a-ZrMoNi (atomic ratio Zr:Mo:Ni = 58:27:15) / ML-r²SCAN (remark: a learned potential made the glass) / formation energy per atom: 0.03 eV atom⁻¹
non-crystalline Zn–La–O (32.6 at.% Zn, 14 at.% La and 53.5 at.% O) / ML-r2SCAN+rVV10 (remark: a learned potential made the glass) / formation energy per atom: -2.26 eV atom⁻¹